Rough figures, taken from calculations and perturbed at random

Crystal  Symmetry  Case  Functional  Remark  Result
α-quartz SiO2  P3221  complex of C substituting for O and a Ga_Si substitution  approximate HSE06  C_O–Ga_Si(+3) can rearrange into a lower defect; C_O–Ga_Si(+3) may not be converged; C_O–Ga_Si can rearrange into a lower defect; the host may rearrange around C_O–Ga_Si(+3)  binding energy (positive if they attract) (C_O(+2) + Ga_Si(+1) → C_O–Ga_Si(+3)) 6.29 eV
silicon  -  nitrogen atom occupying a silicon site paired with a carbon atom at an interstitial site  approximate HSE06  -  binding energy evaluated at mid-gap 3.08 eV
HfO2  Pca21  Sc_Hf-H_i pair  approximate HSE06  -  +1/0 thermodynamic level below the CBM 5.48 eV
bixbyite Y2O3  -  vacancy on the O sublattice with a single O vacancy as its nearest neighbour  approximate HSE06  -  E_B (neutral) 0.38 eV
wurtzite GaN  P63mc  vacant N site beside P replacing a N atom  approximate HSE06  -  transition level above valence band (+3/+1) 0.52 eV
4H-SiC  -  C substituting for Si and P occupying one Si site side by side  approximate HSE06  -  fixed-charge binding energy (q = +1) 0.05 eV
rock-salt MgO  -  one Sc atom in place of a host Mg atom and Sc on the Mg sublattice on neighbouring sites  approximate HSE06  -  binding energy (attraction positive) for Sc_Mg(0) + Sc_Mg(+1) → Sc_Mg–Sc_Mg(+1) 0.74 eV
InGaZnO4  P2/m  Mg substituting for Zn next to a vacancy left by a missing In atom, an ordered alloy  approximate HSE06  the host may rearrange around Mg_Zn–v_In(0); Mg_Zn–v_In can rearrange into a lower defect; the host may rearrange around v_In(0)  binding energy (positive if they attract) (Mg_Zn(0) + v_In(0) → Mg_Zn–v_In(0)) -0.06 eV
rhombohedral LaAlO3  R-3c  first-neighbour pair formed by a single H interstitial and a single H interstitial  approximate HSE06  -  complex binding energy with E_F at mid-gap 0.18 eV
wurtzite AlN  -  germanium on the aluminum site next to scandium on the aluminum site  approximate HSE06  some electrons of Ge_Al–Sc_Al(-2) may be the host's own  transition level above valence band (-1/-2) 6.09 eV
hafnon, HfSiO4  -  F on O's site next to Ti on Hf's site  approximate HSE06  -  binding energy of the -1 complex 1.24 eV
diamond-cubic Ge  -  one Sb atom in place of a host Ge atom with Ga occupying one Ge site as its nearest neighbour  approximate HSE06  -  binding energy (positive if they attract) (between neutral defects) 1.47 eV
theta-Al2O3  C2/m  complex of F at an O site and F on the O site  approximate HSE06  -  +2/0 level relative to the VBM 5.09 eV
monoclinic ZrO2  -  complex of strontium at a zirconium site and substitutional titanium on the zirconium sublattice  approximate HSE06  the host may rearrange around Sr_Zr–Ti_Zr(0)  energy of the 0/-2 transition above the valence band top 1.14 eV
zinc-blende GaSb  F-43m  V_Ga-V_Sb pair  approximate HSE06  v_Sb can rearrange into a lower defect  binding energy with the Fermi level at the valence band's top 1.98 eV